Estimated by a model fitted to DFT

## 4H-SiC [P63mc], interstitial K next to interstitial O
surrogate HSE06 results
binding energy (positive if they attract) (Fermi level at mid-gap): 0.73 eV

## α-quartz SiO2 [P3221], arsenic at a silicon site next to strontium on the silicon site
surrogate HSE06 results
E_B (neutral): 3.89 eV

## wurtzite GaN, Al_Ga-Sb_Ga pair
estimated HSE06 results
binding energy of the pair in charge state +2: -0.02 eV

## diamond cubic Si [Fd-3m], Ge occupying one Si site directly beside O substituting for Si
ML-estimated HSE06 results
equilibrium binding energy at the valence band's top: 0.25 eV